# Neural-network predictions

With ML-r²SCAN+rVV10, we obtain for P3221 SiO2(01-11) on Pnma Sb2S3(100) (remark: this method failed a lab check) an ideal work of separation (W_sep) of 0.8 J/m2.
With ML-r²SCAN+rVV10, we obtain for tetragonal YSi2(101) grown on fcc Cu(100) (remark: this method failed a lab check) an ideal work of separation (W_sep) of 2.6 J/m2.
With ML-r²SCAN+rVV10, we obtain for cubic ZnSe(110) grown on cubic GaSb(110), coincidence cell 2 (remark: this method failed a lab check) an ideal work of separation (W_sep) of 0.5 J/m2.
With ML-r²SCAN+rVV10, we obtain for fcc Ag(110) grown on cubic MgSe(100) (remark: this method failed a lab check) an ideal work of separation (W_sep) of 0.8 J/m2.
With ML-r²SCAN+rVV10, we obtain for tetragonal NbTe4(100) grown on tetragonal TiAlN2(001) [rock salt (100)] (remark: this method failed a lab check) an ideal work of separation (W_sep) of 1.4 J/m2.
With ML-r²SCAN+rVV10, we obtain for Pm-3m LuMg(100) on P-4m2 InGaAs2(001) [zincblende (100)] (remark: this method failed a lab check) an ideal work of separation (W_sep) of 3.0 J/m2.
Calculations on pyrochlore Ca2Nb2O7(110) grown on fcc Ni(100) with ML-r²SCAN+rVV10 (remark: this method failed a lab check) yield an ideal work of separation (W_sep) of 1.4 J/m2.
Calculations on hexagonal ZnS(0001)A [4H polytype] grown on orthorhombic BaGeO3(001) with ML-r²SCAN+rVV10 (remark: this method failed a lab check) yield an ideal work of separation (W_sep) of 0.7 J/m2.
Calculations on cubic YP(100) grown on orthorhombic Ca2Ga2O5(010) with ML-r²SCAN+rVV10 (remark: this method failed a lab check) yield an ideal work of separation (W_sep) of 1.4 J/m2.
With ML-r²SCAN+rVV10, we obtain for rutile IrO2(100) grown on trigonal ZrSe2(0001) (remark: this method failed a lab check) an ideal work of separation (W_sep) of 0.4 J/m2.
With ML-r²SCAN+rVV10, we obtain for tetragonal K2PtCl4(100) grown on α-Ti3AlC2(0001) (remark: this method failed a lab check) an ideal work of separation (W_sep) of 2.0 J/m2.
Calculations on trigonal BaMg2Bi2(0001) grown on orthorhombic AlInN2(100) [wurtzite (11-20)] with ML-r²SCAN+rVV10 (remark: this method failed a lab check) yield an ideal work of separation (W_sep) of 1.6 J/m2.
Calculations on P63/mmc WSe2(0001) on Pmmn Ag3Sn(001), fit 3 with ML-r²SCAN+rVV10 (remark: this method failed a lab check) yield an ideal work of separation (W_sep) of 0.5 J/m2.
With ML-r²SCAN+rVV10, we obtain for cubic BaS(100) grown on rhombohedral PrAlO3(11-20) (remark: this method failed a lab check) an ideal work of separation (W_sep) of 0.7 J/m2.
Calculations on Pnma La2TiO5(001) on Pn-3m SiC2N4(110), fit 2 with ML-r²SCAN+rVV10 (remark: this method failed a lab check) yield an ideal work of separation (W_sep) of 0.7 J/m2.
Calculations on cubic InAs(110) grown on fluorite CaF2(110) with ML-r²SCAN+rVV10 (remark: this method failed a lab check) yield an ideal work of separation (W_sep) of 0.4 J/m2.
With ML-r²SCAN+rVV10, we obtain for orthorhombic SrZrO3(010) grown on orthorhombic Ta3N5(001) (remark: this method failed a lab check) an ideal work of separation (W_sep) of 2.4 J/m2.
With ML-r²SCAN+rVV10, we obtain for bcc Li(110) grown on cubic CrN(100) (remark: this method failed a lab check) an ideal work of separation (W_sep) of 1.8 J/m2.
With ML-r²SCAN+rVV10, we obtain for cubic ErAuSn(110) grown on hexagonal ZnO(11-20) (remark: this method failed a lab check) an ideal work of separation (W_sep) of 1.8 J/m2.
With ML-r²SCAN+rVV10, we obtain for pyrochlore Ca2Nb2O7(110) grown on orthorhombic YGe(111) (remark: this method failed a lab check) an ideal work of separation (W_sep) of 1.1 J/m2.
Calculations on Fm-3m RbBr(100) on R-3c Ga2O3(01-12) with ML-r²SCAN+rVV10 (remark: this method failed a lab check) yield an ideal work of separation (W_sep) of 0.5 J/m2.
Calculations on P21/c ZrO2(11-1) on Fm-3m ZrO2(111) with ML-r²SCAN+rVV10 (remark: this method failed a lab check) yield an ideal work of separation (W_sep) of 2.7 J/m2.
With ML-r²SCAN+rVV10, we obtain for orthorhombic Zn2SnO4(010) [spinel (110)] grown on hexagonal SrAgP(10-10) (remark: this method failed a lab check) an ideal work of separation (W_sep) of 1.5 J/m2.
With ML-r²SCAN+rVV10, we obtain for brownmillerite-type Ca2Al2O5(010) grown on rhombohedral NiBr2(0001) (remark: this method failed a lab check) an ideal work of separation (W_sep) of 0.3 J/m2.